Formula	Symmetry	Method	Energy separation between the two highest valence bands [eV]
K4Au3I	No. 166	ML-DFT-r2SCAN	1.144
RbLiZn3O4	No. 8	ML-DFT-r2SCAN	0.016